Approximate values: calculated results with some random noise added.

Q: What is the approximate r2SCAN meta-GGA upper limit on E_mig for 3D diffusion for diffusion of oxygen-site fluorine via oxygen vacancies in hafnium dioxide (Pca2_1, polar orthorhombic, singly positive) (remark: At the highest saddle the closed shell isn't the lowest electronic state; If the spin changes on the way, to 2 unpaired electrons, the barrier in r2SCAN could be as low as 2.42 eV; If the spin changes on the way, to 2 unpaired electrons, the barrier in HSE06 could be as low as 2.57 eV; In r2SCAN, in the smaller cell, this record's own spin lies at only 1.73 eV at the highest saddle of the path with 2 unpaired electrons)? A: about 3.63 eV.
For Ge migration by the interstitial mechanism in TiO2 (P42/mnm, rutile, charge +4) (remark: The test that the top is a first-order saddle didn't settle), approximate r2SCAN meta-GGA gives the upper limit on E_mig for 3D diffusion as 0.93 eV.
System: diffusion of interstitial carbon in lanthanum(III) oxide (P-3m1, hexagonal, doubly negative); functional: approximate r2SCAN meta-GGA; upper limit on E_mig for 3D diffusion: 2.5 eV.
For diffusion of interstitial cobalt in hafnium dioxide (Pca2_1, polar orthorhombic, triply positive) (remark: At the highest saddle the closed shell isn't the lowest electronic state; If the spin changes on the way, to 4 unpaired electrons, the barrier in r2SCAN could be as low as 2.86 eV; If the spin changes on the way, to 4 unpaired electrons, the barrier in HSE06 could be as low as 2.84 eV; If the spin changes on the way, to 2 unpaired electrons, the barrier in r2SCAN in the smaller cell could be as low as 3.11 eV), we find the approximate r2SCAN meta-GGA upper-bound migration barrier for 2D percolation within the (0 1 0) plane to be about 4.3 eV.
Note that the approximate r2SCAN meta-GGA upper-bound migration barrier for 2D percolation within the (0 0 1) plane for diffusion of interstitial iron in indium gallium zinc oxide (P2/m, ordered crystalline, triply positive, unpaired electrons: 5) is about 1.66 eV.
Applied to diffusion of interstitial arsenic in hafnium dioxide (P2_1/c, monoclinic, singly negative), approximate r2SCAN meta-GGA gives the upper limit on E_mig for 3D diffusion as 2.32 eV.
In the approximate r2SCAN meta-GGA description of diffusion of interstitial carbon in yttrium oxide fluoride (R-3m, rhombohedral, doubly negative) (remark: At the highest saddle the closed shell isn't the lowest electronic state), the upper limit on E_mig for 3D diffusion is 2.61 eV.
The approximate r2SCAN meta-GGA upper limit on E_mig for 3D diffusion for diffusion of aluminum-site silicon via aluminum vacancies in aluminium nitride (doubly negative) is about 3.0 eV.
Going by approximate r2SCAN meta-GGA, the upper-bound migration barrier for 2D percolation within the (2 0 -1) plane for diffusion of interstitial lithium in aluminium oxide (C2/m, θ-phase, singly positive) should be about 1.55 eV.
The approximate r2SCAN meta-GGA prediction for the upper limit on E_mig for 3D diffusion of diffusion of aluminum-site germanium via aluminum vacancies in aluminium nitride (doubly negative) is about 2.8 eV.
System: Ni migration by the interstitial mechanism in YOF (R-3m, rhombohedral, charge +2, unpaired electrons: 2) (remark: In r2SCAN the search met a form with two or more host atoms on other elements' sites, 2.5 eV under the path's top); functional: approximate r2SCAN meta-GGA; upper limit on E_mig for 3D diffusion: about 3.37 eV.
Based on approximate r2SCAN meta-GGA, the upper limit on E_mig for 3D diffusion for diffusion of interstitial sodium in zirconium oxide (P2_1/c, monoclinic, singly positive) is estimated at 2.70 eV.
Approximate r2SCAN meta-GGA puts the upper limit on E_mig for 3D diffusion for diffusion of interstitial ruthenium in zirconium oxide (P2_1/c, monoclinic, net charge +4, unpaired electrons: 2) at 3.00 eV.
Approximate r2SCAN meta-GGA upper limit on E_mig for 3D diffusion for diffusion of interstitial vanadium in zirconium oxide (P2_1/c, monoclinic, doubly positive, unpaired electrons: 3): about 2.89 eV.
For Cu migration by the interstitial mechanism in GeO2 (P3121, α-quartz, charge +2, unpaired electrons: 1), we find the approximate r2SCAN meta-GGA upper limit on E_mig for 3D diffusion to be about 1.0 eV.
Modelling diffusion of interstitial calcium in yttrium trifluoride (Pnma, orthorhombic, doubly positive) with approximate r2SCAN meta-GGA, one finds that the upper limit on E_mig for 3D diffusion is about 1.6 eV.
